Machine-learning estimates for known or invented materials (not first-principles results)

Within ML-r2SCAN+U, WZnCs₂O₄ (Cmc2₁, No. 36) is found to have a hole density of states mass of 6 m_e.
Ba5Cr2CoBi3O15 (P1) was studied in ML-r2SCAN meta-GGA, where its hole density of states mass equals 6 m_e.
HfTe2O6 (C2/m) was studied in ML-r2SCAN meta-GGA, where its hole density of states mass equals 3.0 m_e.
PdK₂Br₂Cl₂ (Cmmm, No. 65) was studied in ML-r2SCAN+rVV10, where its hole density of states mass equals 5 m_e.
Within ML-r2SCAN+U+rVV10, NiAg₂Cl₄ (Cmmm, No. 65) is found to have a hole density of states mass of 2.1 m_e.
Within ML-r2SCAN meta-GGA, RaSb2O3(PO4)2 (R-3m) is found to have a hole density of states mass of 7 m_e.
MoDy₂O₆ (C2/c, No. 15) was studied in ML-r2SCAN meta-GGA, where its hole density of states mass equals 3.8 m_e.
K₄PoS (P4/mmm, No. 123) was studied in ML-r2SCAN+rVV10, where its hole density of states mass equals 13 m_e.
HfMnAg₂S₄ (Pmmn, No. 59) was studied in ML-r2SCAN+rVV10, where its hole density of states mass equals 2.0 m_e.
Within ML-r2SCAN+rVV10, Ba2MgHfSe5 (Cmc21) is found to have a hole density of states mass of 1.4 m_e.
Within ML-r2SCAN+rVV10, VBiSiO₆ (Pc, No. 7) is found to have a hole density of states mass of 4 m_e.
Mo₃LiRbO₁₀ (Pnma, No. 62) was studied in ML-r2SCAN meta-GGA, where its hole density of states mass equals 8 m_e.